At the ML-r²SCAN+rVV10 shifted to the HSE06 gap level, H22C14N14O9 (P-6m2, no. 187) shows a Abbe number of 23.9.
According to ML-r²SCAN shifted to the HSE06 gap, Ag2PbPdF6 (P21/c, no. 14) has a Abbe number of 16.5.
According to ML-r²SCAN shifted to the HSE06 gap, TlUO3F (P21/m, no. 11) has a Abbe number of 19.8.
At the ML-r²SCAN shifted to the HSE06 gap level, Ga2Sc2P2O9 (Pbam) shows a Abbe number of 33.5.
At the ML-r²SCAN shifted to the HSE06 gap level, CaAlON (Pca21) shows a Abbe number of 30.8.
At the ML-r²SCAN shifted to the HSE06 gap level, SrGaH5 (Pnma, no. 62) shows a Abbe number of 24.0.
According to ML-r²SCAN shifted to the HSE06 gap, NaAgAl2F8 (P21/m, no. 11) has a Abbe number of 99.
According to ML-r²SCAN shifted to the HSE06 gap, RaZnOS (Cmcm) has a Abbe number of 22.3.
According to ML-r²SCAN shifted to the HSE06 gap, Mg3SiP2Se3S8 (P3, no. 143) has a Abbe number of 15.0.
At the ML-r²SCAN shifted to the HSE06 gap + SOC level, Cs3Rb3Al2H12 (P63/mmc) shows a Abbe number of 23.8.
According to ML-r²SCAN shifted to the HSE06 gap, cadmium metavanadate (Pbca, no. 61) has a Abbe number of 15.3.
According to ML-r²SCAN shifted to the HSE06 gap, K4Te3O8(AsO4)2 (P21/c, no. 14) has a Abbe number of 31.4.
At the ML-r²SCAN shifted to the HSE06 gap level, calcium orthotellurate (Ia-3, no. 206) shows a Abbe number of 43.1.
According to ML-r²SCAN+rVV10 shifted to the HSE06 gap, ordered Cs0.625K0.375Cl (R-3m, no. 166) has a Abbe number of 48.4.
According to ML-r²SCAN+U shifted to the HSE06 gap, BaCu2PdF8 (P2/m, no. 10) has a Abbe number of 27.3.
According to ML-r²SCAN+rVV10 shifted to the HSE06 gap, PbYInCl6 (P-31c, no. 163) has a Abbe number of 20.5.
At the ML-r²SCAN+rVV10 shifted to the HSE06 gap level, HfZn2SnH3Cl9 (Pnma, no. 62) shows a Abbe number of 26.4.
According to ML-r²SCAN+rVV10 shifted to the HSE06 gap, C17H20Br2O (P21) has a Abbe number of 28.7.
According to ML-r²SCAN+rVV10 shifted to the HSE06 gap, La2SeSO (Immm) has a Abbe number of 13.8.
At the ML-r²SCAN shifted to the HSE06 gap level, Ag2SrCl4 (I4/mmm) shows a Abbe number of 32.7.
At the ML-r²SCAN+U shifted to the HSE06 gap level, Ag2MoCl4 (P21/c, no. 14) shows a Abbe number of 13.8.
According to ML-r²SCAN+rVV10 shifted to the HSE06 gap, Mn(NH3)2Cl2 (C2/m, no. 12) has a Abbe number of 48.4.
At the ML-r²SCAN shifted to the HSE06 gap level, trisodium oxybromide antiperovskite shows a Abbe number of 20.3.
At the ML-r²SCAN+U shifted to the HSE06 gap level, Mg18Zn12Pd5S40 (P2221, no. 17) shows a Abbe number of 8.2.
At the ML-r²SCAN shifted to the HSE06 gap level, K2SeF6 (I4/m, no. 87) shows a Abbe number of 32.8.
At the ML-r²SCAN shifted to the HSE06 gap level, sodium beryllium phosphate (Pna21, no. 33) shows a Abbe number of 91.
At the ML-r²SCAN+rVV10 shifted to the HSE06 gap level, KTl2InCl6 (R-3, no. 148) shows a Abbe number of 28.7.
According to ML-r²SCAN shifted to the HSE06 gap, AlHfVO6 (Pc, no. 7) has a Abbe number of 12.3.
According to ML-r²SCAN shifted to the HSE06 gap, Na2TiSi6O15 (C2, no. 5) has a Abbe number of 45.7.
According to ML-r²SCAN+rVV10 shifted to the HSE06 gap, Cs2AgGdCl6 (Fm-3m) has a Abbe number of 49.2.
At the ML-r²SCAN+rVV10 shifted to the HSE06 gap level, C12H11Br2HgN3O2 (P-1, no. 2) shows a Abbe number of 13.1.
According to ML-r²SCAN shifted to the HSE06 gap, Sr3Pb2O7 (I4/mmm, no. 139) has a Abbe number of 12.9.